Rough figures, taken from calculations and perturbed at random

| crystal | symmetry | case | method | remark | result |
|---|---|---|---|---|---|
| rhombohedral AlLaO3 | R-3c, #167 | Hf_Al–V_Al center | approximate hybrid DFT (HSE06) | the host may rearrange around Hf_Al–v_Al(+2); the host may rearrange around v_Al(+1) | binding energy (energy released on pairing) for Hf_Al^{+1} + V_Al^{+1} -> (Hf_Al-V_Al)^{+2} -0.03 eV |
| bixbyite In2O3 | - | Sn_In–V_In center | approximate hybrid DFT (HSE06) | the host may rearrange around Sn_In–v_In(+1) | binding energy (energy released on pairing) for Sn_In^{+1} + V_In^{0} -> (Sn_In-V_In)^{+1} 0.74 eV |
| hexagonal La2O3 | P-3m1, #164 | Sr_La–V_La center | approximate hybrid DFT (HSE06) | - | binding energy (energy released on pairing) for Sr_La^{-1} + V_La^{-3} -> (Sr_La-V_La)^{-4} -0.16 eV |
| Si | - | Ga_Si–Te_Si center | approximate hybrid DFT (HSE06) | - | binding energy (energy released on pairing) for Ga_Si^{-1} + Te_Si^{+1} -> (Ga_Si-Te_Si)^{0} 0.76 eV |
| GaAs | - | O_As–Si_Ga center | approximate hybrid DFT (HSE06) | the host may rearrange around O_As(-1) | binding energy (energy released on pairing) for O_As^{-1} + Si_Ga^{+1} -> (O_As-Si_Ga)^{0} 1.12 eV |
| Si2N2O | Cmc21 | Al on Si's site next to interstitial H | approximate hybrid DFT (HSE06) | - | binding energy (energy released on pairing) for Al_Si^{-1} + H_i^{+1} -> (Al_Si-H_i)^{0} 1.36 eV |
| alpha-Al2O3 | R-3c | F on O's site next to N on O's site | approximate hybrid DFT (HSE06) | - | binding energy (energy released on pairing) for F_O^{-1} + N_O^{-1} -> (F_O-N_O)^{-2} 0.24 eV |
| ZnGaInO4 | P2/m, #10 | Li_Zn–F_i center, ordered alloy | approximate hybrid DFT (HSE06) | Li_Zn–F_i(+2) can rearrange into a lower defect; Li_Zn–F_i can rearrange into a lower defect; F_i(+1) can rearrange into a lower defect; F_i can rearrange into a lower defect | binding energy (energy released on pairing) for Li_Zn^{+1} + F_i^{+1} -> (Li_Zn-F_i)^{+2} 0.69 eV |
| ordered Hf0.5Zr0.5O2 | Pc, #7 | Al_Zr–H_i center, ordered alloy | approximate hybrid DFT (HSE06) | - | binding energy (energy released on pairing) for Al_Zr^{-1} + H_i^{-1} -> (Al_Zr-H_i)^{-2} -0.4 eV |
| 4H-SiC | P63mc | Ge on Si's site next to interstitial F | approximate hybrid DFT (HSE06) | - | binding energy (energy released on pairing) for neutral defects 0.45 eV |
| zinc blende Si0.5Ge0.5 | - | As_Si–V_Ge center, ordered alloy | approximate hybrid DFT (HSE06) | As_Si–v_Ge(0) can rearrange into a lower defect; v_Ge(0) can rearrange into a lower defect | binding energy (energy released on pairing) for neutral defects 1.77 eV |
| diamond (C) | - | B_C–B_C center | approximate hybrid DFT (HSE06) | - | binding energy (energy released on pairing) for neutral defects 1.78 eV |